Pb₂Sb₂S₅ in P3̄m1, no. 164 by ML-r²SCAN+rVV10 shifted to the HSE06 gap → estimated absorption onset relative to the band gap 0.326 eV
KHg₂InS₄ in I222, no. 23 by ML-r²SCAN+rVV10 shifted to the HSE06 gap → estimated absorption onset relative to the band gap 0.426 eV
Sr₃Mn₂HfO₉ in P3̄m1, no. 164 by ML-r²SCAN+U shifted to the HSE06 gap → estimated absorption onset relative to the band gap 0.278 eV
CsPO2V in P21/c by ML-r²SCAN shifted to the HSE06 gap → estimated absorption onset relative to the band gap 0.085 eV
C₁₀H₁₆I₄O₆Pd in P1̄, no. 2 by ML-r²SCAN+rVV10 shifted to the HSE06 gap → estimated absorption onset relative to the band gap 0.140 eV
CaMo₂O₄ in P1̄, no. 2 by ML-r²SCAN+U shifted to the HSE06 gap → estimated absorption onset relative to the band gap 0.116 eV
Cu₄GaAl₇O₁₆ in P2/m, no. 10 by ML-r²SCAN+U shifted to the HSE06 gap → estimated absorption onset relative to the band gap 0.101 eV
Sr₂MgSnTeO₇ in P1̄, no. 2 by ML-r²SCAN shifted to the HSE06 gap → estimated absorption onset relative to the band gap 0.501 eV
Si₄H₇N₈MgO₃ in P1̄, no. 2 by ML-r²SCAN+rVV10 shifted to the HSE06 gap → estimated absorption onset relative to the band gap 0.362 eV
Ag₃AlTe₃ in P2₁/c, no. 14 by ML-r²SCAN+rVV10 shifted to the HSE06 gap → estimated absorption onset relative to the band gap 0.193 eV
Rb₂PaSI₅ in I4mm, no. 107 by ML-r²SCAN shifted to the HSE06 gap+SOC → estimated absorption onset relative to the band gap 0.169 eV
Cs₂KNpCl₆ in Fm3̄m, no. 225 by ML-r²SCAN+U+rVV10 shifted to the HSE06 gap → estimated absorption onset relative to the band gap 1.175 eV
Na₂Zn(PO₄)F in Pbcn, no. 60 by ML-r²SCAN+U shifted to the HSE06 gap → estimated absorption onset relative to the band gap 0.955 eV
Ca₂YTaO₆ in C2/m, no. 12 by ML-r²SCAN shifted to the HSE06 gap → estimated absorption onset relative to the band gap 0.370 eV
InF₃ in C2/m, no. 12 by ML-r²SCAN+rVV10 shifted to the HSE06 gap → estimated absorption onset relative to the band gap 0.261 eV
SrCa₃Hf₂Ti₂Se₁₂ in Fm3̄m, no. 225 by ML-r²SCAN shifted to the HSE06 gap → estimated absorption onset relative to the band gap 0.111 eV
MgMn₅S(PO₄)₆ in P1, no. 1 by ML-r²SCAN+U shifted to the HSE06 gap → estimated absorption onset relative to the band gap 0.067 eV
(NH4)2PtCl6 in P21/c by ML-r²SCAN+rVV10 shifted to the HSE06 gap → estimated absorption onset relative to the band gap 0.334 eV
CuPt(SO₄)₂ in P1, no. 1 by ML-r²SCAN+U shifted to the HSE06 gap → estimated absorption onset relative to the band gap 0.059 eV
Ba7Br2F12 in P-6 by ML-r²SCAN shifted to the HSE06 gap → estimated absorption onset relative to the band gap 0.236 eV
TlScMo2O8 in P-3m1 by ML-r²SCAN shifted to the HSE06 gap+SOC → estimated absorption onset relative to the band gap 0.118 eV
Cs3CuCl5 in I422 by ML-r²SCAN+U+rVV10 shifted to the HSE06 gap → estimated absorption onset relative to the band gap 0.036 eV
C₈H₁₇ClF₂Ag₃O₂P in P1̄, no. 2 by ML-r²SCAN+rVV10 shifted to the HSE06 gap → estimated absorption onset relative to the band gap 0.193 eV
Rb₃CuF₆ in P2₁/c, no. 14 by ML-r²SCAN shifted to the HSE06 gap → estimated absorption onset relative to the band gap 0.018 eV